| compound | space group | method | vibrational free energy (200 K) [meV/atom] |
|---|---|---|---|
| monoclinic Y₆AsP₃Se₂ | C2/m | ML-DFT-r2SCAN | 11.8 |
| Fr3MgZn13Si2P13 | Pma2 | ML-DFT-r2SCAN | 13.0 |
| cubic BaAuCu | P2₁3 | ML-DFT-r2SCAN | -27.6 |
| rhombohedral ZnBe₄Se₅ | R3m | ML-r²SCAN+rVV10 | 39.0 |
| monoclinic NbMoO₂F₆ | C2 | ML-r²SCAN+U | 45.2 |
| trigonal Sc₃₉N₃₄ | P3̄m1 | ML-DFT-r2SCAN | 62.4 |
| orthorhombic PdMnInS₄ | Imma | ML-DFT-r2SCAN | 15.3 |
| triclinic Y₃AlBi₂I₄O₁₉ | P1̄ | ML-DFT-r2SCAN | 49.4 |